# A fitted model's guesses for materials that may not exist

Crystal; Symmetry; Case; Method; Remark; Result
tetragonal KTlGeTe5; I4/mcm; -; ML-DFT-r2SCAN; -; G 10.8 GPa
glassy HfLaOxNy (Hf:La = 66:34, O:N = 72:28); -; -; ML-r2SCAN with HSE06's shift; "a learned potential made the glass; this method failed a lab check"; estimated Tauc bandgap Eg 3.62 eV
Au(111) in contact with thortveitite-type Y2Si2O7(110); -; -; ML-r2SCAN+rVV10 with HSE06 band edges; -; n-type SBH 3.41 eV
junction between KTa0.5Nb0.5O3 and La0.5Y0.5LuO3 on Sr0.5Pb0.5Hf0.75Ge0.25O3(001); -; -; an ML model of a dielectric-dependent hybrid+SOC; this method failed a lab check; conduction band discontinuity ΔEc (positive if higher in La0.5Y0.5LuO3) 3.58 eV
two-layer InTeBr slab; -; -; ML-r2SCAN+rVV10; this method failed a lab check; interlayer separation energy 0.203 J/m²
cubic ordered Hg0.75Cd0.25Te; P-43m; (110) facet; ML-RPBE; -; Cl adsorption energy (RPBE) 0.32 eV
monoclinic BaAsSe3; P21/c; N substitutional on Se; ML-DFT-HSE06; further charges may be stable; ε(−1/0) − Ev 0.93 eV
Pm-3m ZrRu(110) on P4/nmm PbBrF(001); -; -; ML-r2SCAN+rVV10 with HSE06 band edges; this method failed a lab check; n-type SBH 0.45 eV
monoclinic dysprosium oxysulfate; C2/c; -; ML-DFT-r2SCAN; -; optical permittivity ε_opt 3.53
melt-quenched amorphous Fe0.56Co0.38Nb0.06; -; -; ML-DFT-r2SCAN; "a learned potential made the glass; the modulus is about 15% above a fully relaxed glass's"; modulus of elasticity 157 GPa
ScIr/ZnO(000-1) stack; -; -; ML-r2SCAN with HSE06 band edges; this method failed a lab check; n-type SBH 0.14 eV
triclinic C4H16B5NO11; P1; -; ML-r2SCAN+rVV10; -; effective hole mass 14.3 m_0
orthorhombic Y27Mg3MoPN30; Pmm2; -; ML-DFT-HSE06; -; estimated band gap 0.94 eV
orthorhombic Cu3GeF8; C222; -; ML-DFT-HSE06; -; estimated band gap 0.00 eV
monoclinic Y6BiAs2Te3; C2/m; -; ML-DFT-r2SCAN; -; formation energy -1.62 eV atom⁻¹
monoclinic La2NdB3O9; C2/c; (31-1) facet; ML-DFT-r2SCAN; 4f levels left out; ionization potential (IP) 6.02 eV
Rh(111) in contact with orthorhombic perovskite-type YAlO3(100); -; -; ML-r2SCAN+rVV10 with HSE06 band edges; -; n-type SBH 3.70 eV
tetragonal Na2CdSnSe4; I-4; -; ML-DFT-HSE06; -; estimated band gap 2.31 eV
GaP with a Si0.7P0.3O2.15 overlayer; -; -; ML-r2SCAN with hybrid band edges; "a learned potential made the glass; this method failed a lab check"; electron tunneling barrier 3.45 eV
tetragonal Fr4NaBr5; I4/m; -; ML-r2SCAN+rVV10; -; effective hole mass 3.7 m_0
Ti4P3/AlGaAs2(001) stack; -; -; ML-DFT-r2SCAN; -; interface energy 0.85 J/m²
monoclinic Na3ScB4Pt3W; P21/m; -; ML-DFT-r2SCAN; -; G 35.4 GPa
Au(001) in contact with orthorhombic perovskite-type LaScO3(100); -; -; ML-r2SCAN+rVV10 with HSE06 band edges; -; n-type SBH 3.06 eV
LaSn3/InAlAs2(110) stack; -; -; ML-DFT-r2SCAN; -; interface energy 0.17 J/m²
BaSnS3; Pnma; V on Sn's site; ML-r2SCAN+rVV10 with HSE06 band edges; further charges may be stable; ε(0/+1) − Ev 0.55 eV
Y4RuZn; C2/c; -; ML-DFT-r2SCAN; -; G 20.0 GPa
bilayer In3S4; -; -; ML-r2SCAN+rVV10; this method failed a lab check; interlayer separation energy 0.338 J/m²
Nd2Sn2O7; Fd-3m; Tb on Nd's site, in the growth that favours it most; ML-r2SCAN with HSE06 band edges; further charges may be stable; midgap formation energy -0.04 eV
orthorhombic Co4P3; Cmcm; neutral P vacancy defect, in the phosphorus-rich limit; ML-DFT-r2SCAN; -; formation enthalpy 2.18 eV
glassy In0.59Mg0.24Ga0.17O1.38; -; -; ML-DFT-r2SCAN; a learned potential made the glass; static k value 14.1
1L-SnSe2 in contact with TiC(100); -; -; ML-r2SCAN+rVV10 with HSE06 band edges; this method failed a lab check; n-type SBH 0.08 eV
hexagonal NaLa3GeS7; P63; at 300 kelvin; ML-DFT-r2SCAN; -; kL (no isotope scattering) 2.31 W m-1 K-1